Predictions of a model fitted to DFT for materials that may not exist (not calculations)

La3Ga5O12 (Ia-3d), Cl on O's site, in the growth that favours it most by ML-r2SCAN with HSE06 band edges (remark: further charges may be stable) → formation energy with Fermi level in mid gap 1.25 eV
CsKTiF₈ (No. 2) by ML-r2SCAN meta-GGA (remark: without LO-TO splitting) → highest zone-center phonon frequency 704 cm-1
Cr4Ti5GeO18 (P1) by ML-r2SCAN+U (remark: without LO-TO splitting) → highest zone-center phonon frequency 786 cm-1
NbMgO₄ (No. 49) by ML-r2SCAN+U → shear modulus 53 GPa